Surrogate-model predictions

## zinc-blende GaAs (space group F-43m), nearest-neighbour pair of an empty As lattice site and the Fe interstitial
surrogate HSE06 results
neutral binding energy: 1.6 eV

## wurtzite AlN, nearest-neighbor pair of interstitial nitrogen and arsenic in place of one aluminum atom
ML-HSE06 results
remark: shallow levels aren't counted
+1/-1 ionization level above the VBM: 3.35 eV

## wurtzite GaN, interstitial chlorine beside a Ca_Ga substitution
ML-HSE06 results
remark: shallow levels aren't counted
distance of the +1/0 level below the conduction band: 2.91 eV

## diamond cubic Si (space group Fd-3m), In on Si's site next to Zn on Si's site
ML-HSE06 results
remark: shallow levels aren't counted
CBM-referenced depth of ε(0/-1): 0.63 eV

## 3C-SiC (space group F-43m), Ge on C's site next to Pd on Si's site
ML-estimated HSE06 results
binding energy when E_F lies at the valence band's top: 0.92 eV

## rhombohedral LiTaO3, N on O moving with a neighbouring V_O, q = +3
surrogate r2SCAN results
migration enthalpy: 1.66 eV

## monoclinic HfO2, complex of B on the Hf site and Te at an O site
estimated HSE06 results
association energy for B_Hf(-1) + Te_O(+4) → B_Hf–Te_O(+3): 4.74 eV

## cubic BN, Cl on the N sublattice as a nearest neighbour of interstitial Cu
ML-estimated HSE06 results
binding energy (positive if they attract) (Cl_N(+1) + Cu_i(0) → Cl_N–Cu_i(+1)): 2.62 eV

## corundum (Al2O3), substitutional S on the O site as a nearest neighbour of a single H interstitial
ML-estimated HSE06 results
remark: shallow levels aren't counted
ε(+5/+3) − E_V: 0.17 eV

## orthorhombic Si2N2O, nearest-neighbor pair of interstitial Cl and a Cu_Si substitution
estimated HSE06 results
remark: shallow levels aren't counted
thermodynamic charge transition level (+1/0) from the valence band: 0.37 eV

## Cu2O (space group Pn-3m), Mn_i-O_i pair
ML-HSE06 results
stabilization energy of the pair in Mn_i(+1) + O_i(-1) → Mn_i–O_i(0): 2.09 eV

## hafnon, HfSiO4, nearest-neighbour configuration of Sc substituting for Si and substitutional As on the O site
ML-HSE06 results
stabilization energy of the pair in As_O(0) + Sc_Si(-1) → As_O–Sc_Si(-1): 0.32 eV

## Hf0.5Zr0.5O2 in hafnia's polar orthorhombic form, with Hf and Zr in alternate (001) planes, complex of a Fe_Zr substitution and Si replacing a Hf atom
ML-predicted HSE06 results
energy gain upon Fe_Zr(-2) + Si_Hf(-2) → Fe_Zr–Si_Hf(-4): -0.24 eV

## NiSi (space group Pnma), P_Ni-V_Ni pair, orthorhombic
surrogate r2SCAN results
kinetic barrier to long-range diffusion: 2.07 eV

## rhombohedral LaAlO3, Ga-on-Al substitution in the first coordination shell of Ga on the La sublattice
ML-HSE06 results
fixed-charge binding energy (q = +1): 0.13 eV

## litharge-type SnO, interstitially diffusing Pd, q = +2
ML-estimated r2SCAN results
diffusion barrier: 0.92 eV